Estimated by a model fitted to DFT

crystal	functional	remark	work of separation [J/m²]
Na(110) deposited on NiSi(011)	surrogate r²SCAN+rVV10	this method has passed no lab check, and failed one on pairs that react	1.61
BiSe2(100)/Cu2O(110) interface	surrogate r²SCAN+rVV10	-	1.3
TaN(10-10) (P-6m2)/Nb(110) interface	surrogate r²SCAN+rVV10	-	3.87
ThIr5(0001)/Ta2AlC(0001) interface	surrogate r²SCAN+rVV10	-	6.86